Machine-learning estimates for real and hypothetical materials (not simulated directly):

- YPdGe in Imm2, (031) surface: ML-RPBE RPBE ΔE_ads(*O) -1.55 eV